# Learned estimates of DFT results for known or invented materials (not simulated directly)

| crystal | symmetry | system | functional | remark | result |
|---|---|---|---|---|---|
| YbW2P2 | I4/mmm | - | ML-DFT (r2SCAN) | - | A^U 1.2 |
| Pnma NiGe(101)/I4/mmm Ba2ZrO4(001) Schottky contact | - | - | ML-r²SCAN+rVV10 with HSE06 band edges | this method failed a lab check | p-type SBH 3.4 eV |
| Sc7Ta2Ge2CN6 | Cm | - | ML-DFT (r2SCAN) | - | stiffness coefficient c13 100 GPa |
| Ag2SnPRu5 | Pm | - | ML-DFT (r2SCAN) | - | N(E_F) 0.54 per eV per atom |
| Ca2ZnGe2O7 | P-421m | - | ML-DFT (r2SCAN) | - | conduction-band Fröhlich electron–phonon coupling constant 2.7 |
| NaTi(CN2)2 | R-3m | temp. 300 K | ML-DFT (r2SCAN) | - | C_V/V 2.3 MJ/(m³ K) |
| PdPt3S8 | R-3m | - | ML-r²SCAN+rVV10 and r²SCAN | - | polaronic hole mass 1.7 m0 |
| ScIn3 | Pnma | - | ML-DFT (r2SCAN) | - | CIE L* 86 |